Machine-learning estimates, not calculations

HfO2 (hafnium oxide) [#29], complex formed by a bromine substitutional on oxygen and a carbon substitutional on hafnium by surrogate HSE06 hybrid DFT → pair binding energy for Br_{O} (q = +1) + C_{Hf} (q = 0) -> (Br_{O}–C_{Hf}) (q = +1) (energy released on pairing) 1.92 eV
4H-silicon carbide, complex formed by a cadmium substitutional on carbon and a rhenium substitutional on carbon by ML-HSE06 hybrid DFT → pair binding energy for Cd_{C} (q = -1) + Re_{C} (q = +2) -> (Cd_{C}–Re_{C}) (q = +1) (energy released on pairing) 2.22 eV
wurtzite gallium nitride, complex formed by a lanthanum substitutional on gallium and interstitial hydrogen by ML-HSE06 hybrid DFT → pair binding energy for neutral defects (energy released on pairing) 0.66 eV